Within ML-r²SCAN, Cd/Rb site exchange in Rb2CdO2 in Pbcn, no. 60 (charge: 0) is found to have a formation energy of a pair of neighbouring anti-site defects of 1.45 eV.

Ba/Zr site exchange in BaZrF6 (barium hexafluorozirconate) in R-3, no. 148 (charge: 0) was studied in ML-r²SCAN, where its formation energy of a pair of neighbouring anti-site defects equals 3.88 eV.

Within ML-r²SCAN, Ni and Sc on each other's sites in Sc4NiTe in Pnma (charge: 0) is found to have a formation energy of a pair of neighbouring anti-site defects of 2.40 eV.

S/Se site exchange in ordered GeSe0.875S0.125 in P-1, no. 2 (charge: 0) was studied in ML-r²SCAN+rVV10, where its formation energy of a pair of neighbouring anti-site defects equals -0.02 eV.